- BaGa2Te4 in P4/nbm, 300 K: ML-r2SCAN+rVV10 phonon frequency below which 90% of the heat is carried 87 cm-1
- Rb2NbNiS4 in Fddd: ML-r2SCAN+SOC conduction-band spin splitting 0.0 meV
- ScCoO3 in Amm2: ML-r2SCAN+U energy of zero-point lattice vibrations 74.5 meV per atom
- ZnMnAs2O6 in C2/c: ML-r2SCAN+U maximum local magnetic moment 4.2 μ_B